At the ML-r²SCAN level, the ZrO$_{2}$–crystalline Zr$_{3}$MoC$_{4}$ interface, interfacial oxygen 2 nm⁻² (remark: a learned potential made the glass) shows an unrelaxed W$_{ad}$ of 4.1 J/m^2.
According to ML-r²SCAN, the Al$_{2}$O$_{3}$–Fe$_{3}$Zn interface (remark: a learned potential made the glass) has an unrelaxed W$_{ad}$ of 1.2 J/m^2.
According to ML-r²SCAN, the ZrO$_{2}$–MgW interface (remark: a learned potential made the glass) has an unrelaxed W$_{ad}$ of 2.1 J/m^2.
According to ML-r²SCAN, the HfO$_{2}$–crystalline TiMoN$_{2}$ interface (remark: a learned potential made the glass) has an unrelaxed W$_{ad}$ of 2.0 J/m^2.
According to ML-r²SCAN, the HfO$_{2}$–Ag$_{3}$Mo interface, interfacial oxygen 2 nm⁻² (remark: a learned potential made the glass) has an unrelaxed W$_{ad}$ of 1.8 J/m^2.
At the ML-r²SCAN level, PdZr on amorphous HfO2 (remark: a learned potential made the glass) shows an unrelaxed W$_{ad}$ of 3.2 J/m^2.
At the ML-r²SCAN level, the HfSiO$_{4}$–Zn$_{3}$La interface (remark: a learned potential made the glass) shows an unrelaxed W$_{ad}$ of 1.8 J/m^2.
According to ML-r²SCAN, Pt3Rh on amorphous ZrO2 with 4.5 O/nm² between them (remark: a learned potential made the glass) has an unrelaxed W$_{ad}$ of 2.1 J/m^2.